Machine-learning estimates, not calculations

Cmcm Fe3Al2Si4(010) on P-3m1 CaZn2P2(0001)
functional: ML-predicted r²SCAN+rVV10
remark: this method failed a lab check: work of separation
work of separation: 1.94 J m-2

interface between Ni(111) and NaCl(110) (rock salt type)
functional: ML-predicted r²SCAN+rVV10
remark: this method failed a lab check: a work of adhesion's change between two substrates
work of separation: 0.68 J m-2

LaCu2(0001) with a tetragonal MoO2(101) overlayer
functional: ML-predicted r²SCAN+rVV10
work of separation: 2.74 J m-2

Pm-3n V3Sb(110) on Pm-3m BaZrO3(110)
functional: ML-predicted r²SCAN+rVV10
remark: this method failed a lab check: work of separation
work of separation: 2.36 J m-2

Er(0001) with a ScNi2(110) overlayer
functional: ML-predicted r²SCAN+rVV10
work of separation: 3.55 J m-2

interface between Ca(001) and SrO(110) (rock salt type)
functional: ML-predicted r²SCAN+rVV10
remark: this method failed a lab check: a work of adhesion's change between two substrates
work of separation: 1.29 J m-2

FeAs2(101) with a TiB2(10-12) overlayer
functional: ML-predicted r²SCAN+rVV10
remark: this method failed a lab check: work of separation
work of separation: 3.1 J m-2

I41md TaP(103) on Fm-3m GeTe(111)
functional: ML-predicted r²SCAN+rVV10
remark: this method failed a lab check: work of separation
work of separation: 1 J m-2